Machine-learning estimates.

cubic K$_8$Hg$_3$CdTe$_4$ (Pm$\bar{3}$m) by ML-r2SCAN+rVV10 → estimated bandgap energy 1.60 eV